Estimates, from a fitted model

Columns: ML-estimated band gap [eV]; ML-estimated rigidity [GPa]
Ho$_2$Se$_3$, 2.01, 29.1
Na2CdGeO4, 3.69, 24.1
Pb$_{0.73}$Cd$_{0.27}$I$_2$, 2.57, 7.8
Cs$_2$HgS$_2$, 3.31, 7.0
orthorhombic perovskite CsSrCl$_3$, 7.74, 10.3
As$_{0.64}$P$_{0.36}$, 0.29, 24.7
LuCdClO2, 4.06, 33.0
Cs$_2$Mg$_{0.04}$Zn$_{0.96}$Ge$_3$S$_8$, 3.27, 11.8
Fe$_{0.7}$Ti$_{2.3}$O$_4$ (Fd-3m), 0.21, 68
KPSnSe$_4$, 1.95, 9.2
Sb$_2$Se$_{2.7}$S$_{0.3}$, 1.17, 14.3
Ba$_3$Sn$_{1.1}$Bi$_{1.9}$Se$_8$, 0.98, 19.6
ZrIn2Ag2Te6, 0.73, 14.6
Mg$_5$SSe$_4$, 4.43, 43.4
Ga$_{0.6}$Al$_{0.4}$VSeS$_3$, 1.43, 15.3
Zn$_{0.7}$Mg$_{0.3}$Se, 3.10, 23.5
Ce$_8$Sb$_2$S$_{3.75}$Se$_{11.25}$, 1.46, 28.3
BiCuSe$_2$, 0.67, 19.7
TaSi$_3$AsO$_7$, 2.99, 32.8
ErZn$_2$Hg$_6$S$_4$Cl$_{11}$, 3.02, 9.8
Cs2KScI6, 2.99, 6.3
AlFe$_2$Se$_4$Br, 1.03, 11.9
Mn$_{0.5}$Zn$_{0.5}$SiN$_2$ (Pna2$_1$), 3.73, 102
NiSmTe3 (R-3), 0.11, 25.5
SmGa$_3$O$_6$ (P2$_1$/m), 4.50, 68
CaAg$_2$GeTe$_4$, 0.81, 11.4
Mg$_{0.2}$Ir$_{0.8}$As$_2$, 0.70, 68
CsInS$_{1.9}$Te$_{0.1}$, 3.07, 10.4
Hf$_{0.94}$Cu$_{0.06}$S$_2$, 1.86, 27.1
Eu4Sb2S, 0.86, 25.9
Cs$_2$KSm$_2$ScI$_{12}$, 2.93, 6.0
Bi$_2$Br$_4$O$_{13}$, 3.87, 17.8